Please note that all values here are machine-learned estimates of the indicated method's results, not actual calculations or measurements. Some random noise has been added.

For a C(Cd)-Ni(i) pair in CdTe, ML-HSE06 gives the complex binding energy (neutral defects, positive if bound) as about 2.2 eV.
This section concerns the Br–Ga complex (Br_O–Ga_Be) in wurtzite BeO, whose pairing energy (energy cost of separating the pair) for neutral pair from neutral constituents in ML-HSE06 is about 0.6 eV.
With exchange and correlation described by ML-HSE06, the neutral binding energy (referenced to the two isolated neutral defects, positive if pairing is favoured) for the nearest-neighbour pair of substitutional Be on the Te site and an added Pd atom on top of the layer in 1L MoTe$_2$ is 1.7 eV.
Within ML-HSE06, the pairing energy (positive if bound) for neutral defects for the H_Te-Pt_Zn associate in Te1 Zn1 comes to about 2.08 eV.
For a defect pair of substitutional B on the Hf site and the Ni interstitial in ferroelectric orthorhombic HfO₂, the binding energy (positive if they attract) (between neutral defects) at the ML-HSE06 level of theory is 6.88 eV.
With ML-HSE06, the complex binding energy (sum of the two neutral formation energies minus that of the neutral pair) for one Mg atom in place of a host W atom with an extra Na atom on the monolayer as its nearest neighbour in 1L WS$_2$ is 2.08 eV.
Property: pairing energy for neutral pair from neutral constituents (energy cost of separating the pair); system: a boron–tellurium defect pair (B(Si)–Te(O)) in Si2N2O (Cmc2_1, #36); ML-HSE06 value: 2.0 eV.
The ML-HSE06 prediction for the E_b (> 0 is attractive) for neutral pair from neutral constituents of a defect pair of a hydrogen dopant on an oxygen site and an interstitial nickel atom (H_O–Ni_i) in tetragonal GeO2 is about 3.4 eV.
